Surrogate-model predictions

formula, method, remark, result
tetragonal SrGa4(103)/hexagonal Be(10-11) interface, estimated r²SCAN+rVV10, -, interface separation energy 1.82 J/m²
tetragonal W2B(101)/cubic AgCl(100) interface, estimated r²SCAN+rVV10, this method failed a lab check: work of separation, interface separation energy 1.75 J/m²
Pm-3m ZrRu(100) on Fm-3m VN(100), estimated r²SCAN+rVV10, -, interface separation energy 3.46 J/m²
hexagonal Hf5Ge3(10-10)/antifluorite Mg2Si(110) interface, estimated r²SCAN+rVV10, this method failed a lab check: work of separation, interface separation energy 2.73 J/m²
tetragonal Ta4N5(100)/orthorhombic PdGe(101) interface, estimated r²SCAN+rVV10, -, interface separation energy 2.1 J/m²
C2/c Ta2O5(110) on Fm-3m Li2Se(110), estimated r²SCAN+rVV10, -, interface separation energy 0.93 J/m²
tetragonal TiAl(101)/aragonite-type LaBO3(100) interface, estimated r²SCAN+rVV10, this method failed a lab check: work of separation, interface separation energy 1.52 J/m²
P63/mmc Lu(10-11) on P-62m Pd2Si(10-10), estimated r²SCAN+rVV10, -, interface separation energy 3.9 J/m²
orthorhombic ZrGe2(021)/hexagonal Ti5Si3(10-11) interface, estimated r²SCAN+rVV10, -, interface separation energy 3.03 J/m²
cubic InP(111)B/cubic Li2Te(111) interface, estimated r²SCAN+rVV10, -, interface separation energy 0.67 J/m²
Ca(001) bonded to Pd-ended PdCoO2(0001) (delafossite type), estimated r²SCAN+rVV10, "this method has passed no lab check, and failed one on pairs that react", work of interfacial separation per unit area 3.47 J/m²
α-Po(100)/rhombohedral PdCoO2(0001) interface, estimated r²SCAN+rVV10, -, interface separation energy 2.92 J/m²
Nb(110) on BaWO4(001) (scheelite structure), estimated r²SCAN+rVV10, this method failed a lab check: a work of adhesion's change between two substrates, work of interfacial separation per unit area 1.47 J/m²
TiAl(101) on NiSi(210) (MnP structure), estimated r²SCAN+rVV10, "this method has passed no lab check, and failed one on pairs that react", work of interfacial separation per unit area 3.34 J/m²
body-centered tetragonal In(101)/MAX-phase Zr2InN(0001) interface, estimated r²SCAN+rVV10, -, interface separation energy 3.15 J/m²
Pnma Pt3Ge2(100) on P-1 Bi4O7(010), estimated r²SCAN+rVV10, this method failed a lab check: work of separation, interface separation energy 1.1 J/m²
orthorhombic NiSi(011)/wurtz-stannite Cu2CdSiS4(010) interface, estimated r²SCAN+rVV10, this method failed a lab check: work of separation, interface separation energy 1.07 J/m²
tetragonal Zr3Te(110)/cubic Si(110) interface, estimated r²SCAN+rVV10, this method failed a lab check: work of separation, interface separation energy 4.24 J/m²
rhombohedral RbTbS2(10-14)/rhombohedral KPrS2(10-14) interface, estimated r²SCAN+rVV10, -, interface separation energy 1.05 J/m²
P63/m Nb3Se4(10-10) on Pm-3m MgAg(110), estimated r²SCAN+rVV10, -, interface separation energy 1.18 J/m²
defect chalcopyrite ZnIn2Se4(100)/hexagonal CuAlO2(10-10) interface, estimated r²SCAN+rVV10, -, interface separation energy 0.64 J/m²
hexagonal Zr5Si3(10-10)/rhombohedral KPrTe2(10-14) interface, estimated r²SCAN+rVV10, this method failed a lab check: work of separation, interface separation energy 1.41 J/m²
Fm-3m VH2(111) on R-3m RbTbS2(0001), estimated r²SCAN+rVV10, this method failed a lab check: work of separation, interface separation energy 0.23 J/m²
hexagonal Ti(10-11)/β-Ba2TiO4(010) interface, estimated r²SCAN+rVV10, this method failed a lab check: work of separation, interface separation energy 1.08 J/m²
trigonal Ni2In3(01-11)/A15 Nb3Au(111) interface, estimated r²SCAN+rVV10, -, interface separation energy 3 J/m²
fcc Cu(110)/cubic ZrIr3(100) interface, estimated r²SCAN+rVV10, -, interface separation energy 4.05 J/m²
tetragonal MoO2(101)/rhombohedral BiAlO3(11-20) interface, estimated r²SCAN+rVV10, this method failed a lab check: work of separation, interface separation energy 1.85 J/m²
tetragonal TaP(001)/B2 HoMg(110) interface, estimated r²SCAN+rVV10, -, interface separation energy 3.49 J/m²
Ir(001) bonded to TaN(110) (rock salt structure), estimated r²SCAN+rVV10, "this method has passed no lab check, and failed one on pairs that react", work of interfacial separation per unit area 4.78 J/m²
Ni(001) bonded to WO2(111) (tugarinovite type), estimated r²SCAN+rVV10, "this method has passed no lab check, and failed one on pairs that react", work of interfacial separation per unit area 2.42 J/m²
Ir(001) bonded to ZnF2(100) (rutile type), estimated r²SCAN+rVV10, "this method has passed no lab check, and failed one on pairs that react", work of interfacial separation per unit area 0.86 J/m²
hexagonal HfB2(0001)/hexagonal La10Si8O3(10-10) interface, estimated r²SCAN+rVV10, -, interface separation energy 2.98 J/m²